Estimates for ideal, clean interfaces

We ran estimated r²SCAN+rVV10 on TiN(001) on AlN(11−20) (wurtzite structure) (remark: this method failed its lab check) and found that its separation work is 1.43 J/m^2.
We ran estimated r²SCAN+rVV10 on a ZnTe (110)/CaTiO3 (001) junction and found that its ideal work of separation (W_sep) is 0.42 J/m^2.
We ran estimated r²SCAN+rVV10 on a Mg2PN3 (100)/Ba2MgWO6 (100) junction and found that its ideal work of separation (W_sep) is 1.44 J/m^2.
When a ZrH2 (112)/CaMoO4 (112) junction is calculated with estimated r²SCAN+rVV10 (remark: this method failed a lab check: work of separation), the ideal work of separation (W_sep) is 1.48 J/m^2.
When a Pd3B (001)/YMg (100) junction is calculated with estimated r²SCAN+rVV10, the ideal work of separation (W_sep) is 3.53 J/m^2.
We ran estimated r²SCAN+rVV10 on an InGaZnO4 (11-20)/Ca2PI (0001) junction and found that its ideal work of separation (W_sep) is 0.34 J/m^2.
We ran estimated r²SCAN+rVV10 on Cmcm HfSi2(010) on P63mc AlN(11-20) (remark: this method failed a lab check: work of separation) and found that its ideal work of separation (W_sep) is 3.46 J/m^2.
We ran estimated r²SCAN+rVV10 on a HfC (100)/ZnSnSb2 (100) junction (remark: this method failed a lab check: work of separation) and found that its ideal work of separation (W_sep) is 0.94 J/m^2.